To the reader: each result here is what a machine-learned model estimates the named functional would give, not a calculation or measurement. Some random noise has been added.

Result for interstitial Fe held at a complex of one vacancy and four As on adjoining lattice sites in Si, estimated HSE06 level, trapping energy (energy released when the neutral cluster binds one more neutral interstitial): about 2.0 eV.
Within estimated HSE06, the binding energy for the first-neighbour pair formed by the N monovacancy and As occupying one N site in wurtzite AlN (remark: all defects neutral) comes to 1.0 eV.
This section concerns substitutional In at the buried interface of Nb3Ir (relaxed from COD 4124664)-covered Si(111) (remark: an idealized interface), whose interfacial segregation energy in estimated r2SCAN is -1.3 eV.
As for As substituting for Se in the first coordination shell of substitutional Ga on the W site in monolayer WSe2, the defect-pair binding energy (all species neutral, positive for attraction) with estimated HSE06 comes out at 1.2 eV.
The estimated r2SCAN result for the dopant segregation energy of a single B atom replacing Si at the buried interface of YZn-covered Si(110) (remark: an idealized interface) is about -1.9 eV.
In this work, the work of separation (relaxed separated slabs minus the joined interface, per unit area, with the impurity on its preferred side) for Na(110) deposited over 6.1 Mn atoms per square nanometre on Al2O3(0001) (corundum structure) (remark: not checked against measurements) at the estimated r2SCAN level is 0.9 J/m².
Property: separation energy per unit area (after relaxation, impurity kept on the side that minimizes the energy); system: the Sr(001)/rock salt-type ZrC(001) junction incorporating 7.0e14 atoms/cm² of H (remark: not checked against measurements); estimated r2SCAN value: 1.0 J/m².
This section concerns the complex formed when an extra Li atom between lattice sites joins a vacancy with three Ga on neighbouring lattice sites in silicon, whose capture energy (drop in energy on adding one neutral interstitial to the neutral cluster) in estimated HSE06 is 1.3 eV.
The estimated r2SCAN prediction for the segregation energy per atom (most stable interface position minus a position inside the semiconductor) of a single N atom replacing Si at the boundary between SiGe(110) and a film of SrSi (remark: an idealized interface) is -2.45 eV.
For a substitutional Be atom at the junction of TaC and Ge(110) (remark: an idealized interface), the segregation energy at the estimated r2SCAN level of theory is about -0.6 eV.
Property: dopant segregation energy (positive if the dopant prefers the semiconductor interior to every interface site); system: Lu3Si5 on Ge(111) with interstitial Au at the interface (remark: an idealized interface); estimated r2SCAN value: about -3.2 eV.
We report the estimated r2SCAN+rVV10 relaxed separation work (lower of the values for leaving the impurity on the film or on the substrate) for Y2O3(110) (bixbyite structure) covered first with Al at an areal density of 13.9 nm^-2 and then with Cr(110) (remark: this method failed a lab check: a work of adhesion's change between two substrates) as 1.1 J/m².
Going by estimated HSE06, the interstitial trapping energy (energy before capture minus energy after, neutral charge states throughout) for the Al4V cluster in Ge (Fd-3m) after capturing an extra Ti atom between lattice sites should be 2.57 eV.
Within estimated HSE06, the neutral-state binding energy for BN (F-43m) in which a vacancy left by a missing N atom has captured one Cr atom in an interstitial position comes to 6.0 eV.
